Estimated by a model fitted to DFT

orthorhombic Ca$_{2}$SnO$_{4}$(010)/rhombohedral AgScO$_{2}$(0001) stack
functional: surrogate r2SCAN+rVV10
work of separation: 2.22 J/m^2

NiAl(110) on HfC(110)
functional: surrogate r2SCAN+rVV10
remark: this method has passed no lab check, and failed one on pairs that react
work of separation: 3.69 J/m^2

cubic ScPd$_{3}$(100)/perovskite PrScO$_{3}$(001) stack
functional: surrogate r2SCAN+rVV10
remark: this method failed a lab check: work of separation
work of separation: 1.8 J/m^2

hexagonal Zr(10-11)/orthorhombic Nb$_{2}$C(100) stack
functional: surrogate r2SCAN+rVV10
work of separation: 4.4 J/m^2

monoclinic Pt$_{3}$Si(11-1)/tetragonal Hf$_{2}$Si(001) stack
functional: surrogate r2SCAN+rVV10
work of separation: 5.05 J/m^2

CuZn(110) on Ti-terminated Ti$_{2}$SC(0001)
functional: surrogate r2SCAN+rVV10
remark: this method has passed no lab check, and failed one on pairs that react
work of separation: 3.76 J/m^2

AgMg(110) on N-terminated Ti$_{3}$AlN(111)
functional: surrogate r2SCAN+rVV10
remark: this method has passed no lab check, and failed one on pairs that react
work of separation: 2.21 J/m^2

I4/mcm Zr2Ni(211) on F-43m BP(100)
functional: surrogate r2SCAN+rVV10
remark: this method failed a lab check: work of separation
work of separation: 4.27 J/m^2

P63/mmc Ru(10-10) on I-42d ZnCN2(110)
functional: surrogate r2SCAN+rVV10
remark: this method failed a lab check: work of separation
work of separation: 1.35 J/m^2

Td-WTe$_{2}$(001)/bcc V(110) stack
functional: surrogate r2SCAN+rVV10
work of separation: 1.81 J/m^2

cubic MgPd(111)/NaTl-type LiGa(111) stack
functional: surrogate r2SCAN+rVV10
work of separation: 2.46 J/m^2

bcc Nb(110)/fcc Pd(100) stack
functional: surrogate r2SCAN+rVV10
work of separation: 5.42 J/m^2

orthorhombic Nb$_{2}$B$_{3}$(010)/L21 Co$_{2}$FeAl(110) stack
functional: surrogate r2SCAN+rVV10
work of separation: 4.12 J/m^2

P63/mmc Dy(10-10) on P63/mmc Zr2InN(10-10)
functional: surrogate r2SCAN+rVV10
work of separation: 1.97 J/m^2

orthorhombic InVO$_{4}$(010)/hexagonal MoSe$_{2}$(0001) stack
functional: surrogate r2SCAN+rVV10
work of separation: 0.41 J/m^2

C2/m Hf2Te(001) on Im-3m Mo(111)
functional: surrogate r2SCAN+rVV10
work of separation: 2.28 J/m^2

β-MoTe$_{2}$(001)/NaCl-type TbTe(100) stack
functional: surrogate r2SCAN+rVV10
work of separation: 0.76 J/m^2

anti-ThCr2Si2-type Gd$_{2}$BiO$_{2}$(103)/rhombohedral Ba$_{3}$Nb$_{2}$O$_{8}$(01-12) stack
functional: surrogate r2SCAN+rVV10
remark: this method failed a lab check: work of separation
work of separation: 1.12 J/m^2

Fd-3m La2Sn2O7(100) on F-43m AlP(100)
functional: surrogate r2SCAN+rVV10
work of separation: 4.07 J/m^2

cubic TmAu(110)/hexagonal Pt$_{2}$Ge(10-10) stack
functional: surrogate r2SCAN+rVV10
work of separation: 3.4 J/m^2

Au(001) on LiGaO2(010) (β-NaFeO2 structure)
functional: surrogate r2SCAN+rVV10
remark: this method failed a lab check: a work of adhesion's change between two substrates
work of separation: 0.96 J/m^2

Fd-3m LaNi2(100) on Cmcm Nb2B3(010)
functional: surrogate r2SCAN+rVV10
work of separation: 3.45 J/m^2

tetragonal TaTe$_{4}$(100)/trirutile Bi$_{2}$MgO$_{6}$(110) stack
functional: surrogate r2SCAN+rVV10
remark: this method failed a lab check: work of separation
work of separation: 1.04 J/m^2

hexagonal Tc(0001)/β-ZrMo$_{2}$O$_{8}$(11-1) stack
functional: surrogate r2SCAN+rVV10
remark: this method failed a lab check: work of separation
work of separation: 2.01 J/m^2

P21/c Co2Al9(001) on I-42d MgGeAs2(001)
functional: surrogate r2SCAN+rVV10
remark: this method failed a lab check: work of separation
work of separation: 2.2 J/m^2

CsCl-type TbZn(100)/cubic Rb$_{2}$SnCl$_{6}$(100) stack
functional: surrogate r2SCAN+rVV10
remark: this method failed a lab check: work of separation
work of separation: 1.57 J/m^2

Fm-3m YB12(110) on P3121 Te(10-10)
functional: surrogate r2SCAN+rVV10
remark: this method failed a lab check: work of separation
work of separation: 1.48 J/m^2

Fd-3m PrPt2(111) on Pnma YScO3(110)
functional: surrogate r2SCAN+rVV10
remark: this method failed a lab check: work of separation
work of separation: 2.16 J/m^2

α-MoGe$_{2}$(001)/η′-Cu$_{6}$Sn$_{5}$(100) stack
functional: surrogate r2SCAN+rVV10
work of separation: 2.34 J/m^2

hexagonal MnBi(10-10)/fcc Pt(100) stack
functional: surrogate r2SCAN+rVV10
work of separation: 3.48 J/m^2

RuAl(110) on ZnTiO3(10−14) (ilmenite structure)
functional: surrogate r2SCAN+rVV10
remark: this method failed a lab check: a work of adhesion's change between two substrates
work of separation: 1.69 J/m^2

Ag(111) on brookite-structured TiO$_{2}$(110)
functional: surrogate r2SCAN+rVV10
remark: this method failed a lab check: a work of adhesion's change between two substrates
work of separation: 0.71 J/m^2